Output of a DFT surrogate for real and hypothetical materials (not simulated directly)

According to ML-r2SCAN+rVV10, the AgFe2GaTe4 (4-3-11) surface in R3 has a surface energy of 0.44 J/m².
According to ML-r2SCAN+rVV10 with HSE06 band edges, a TiW(100) (Fd-3m) [bcc (100)]/GaAs(110) (F-43m) Schottky contact (remark: this method failed a lab check) has an electron barrier of 0.74 eV.
According to ML-r2SCAN+rVV10, KLiMgTe2 in P3m1 (remark: without LO-TO splitting) has a highest zone-center phonon of 334 cm⁻¹.
According to ML-r2SCAN and r2SCAN+rVV10, SrAu2SnSe3S in P1 has a static dielectric constant of 13.8.
At the ML-DFT (r2SCAN) level, TaFeAg6 in Cmmm shows a formation energy of 0.21 eV per atom.
According to ML-hybrid DFT (HSE06), K2Ga3B3O13 in P-1 has an electronic permittivity of 2.41.
At the ML-DFT (r2SCAN) level, Yb6W22Ag in R3m shows a shear modulus of 77 GPa.
At the ML-DFT (r2SCAN) level, a Mg3La electrode on a-HfO2 (remark: a learned potential made the glass; this method failed a lab check) shows an effective work function of 3.25 eV.
According to ML-DFT (r2SCAN), a WSi electrode on a-HfSiO4 (remark: a learned potential made the glass; this method failed a lab check) has an effective work function of 4.41 eV.
According to ML-r2SCAN+rVV10 with HSE06 band edges, a film of BaAu2O4(100) (I41/a) on PtS2(0001) (P-3m1) has a valence offset (film less substrate) of -1.25 eV.
At the ML-DFT (r2SCAN) level, Mg7Si8O22F2 in Ima2 (remark: without LO-TO splitting) shows a highest zone-center phonon of 1160 cm⁻¹.
According to ML-r2SCAN+rVV10, K3AlSi2Te6 in P21 has an estimated band gap of 2.21 eV.